Values estimated by a neural network for possibly hypothetical materials (not calculations).

fcc Cu(111)/rosiaite-type PbSb₂O₆(101̄2) was studied in ML-r2SCAN+rVV10 with HSE06 band edges (remark: this method failed a lab check), where its φBn equals 1.05 eV.

antifluorite Ir₂P(100)/cubic AlP(110) was studied in ML-r2SCAN+rVV10 with HSE06 band edges (remark: this method failed a lab check), where its φBn equals 0.78 eV.

Within ML-r2SCAN+rVV10 with HSE06 band edges, β-DyH₂(111)/β-Li₃Sb(111), fit 3 (remark: this method failed a lab check; 4f levels left out) is found to have a φBn of 0.34 eV.

Within ML-r2SCAN+rVV10 with HSE06 band edges, cubic TaC(100)/chalcopyrite-type CuPN₂(101), fit 2 (remark: this method failed a lab check) is found to have a φBn of 1.96 eV.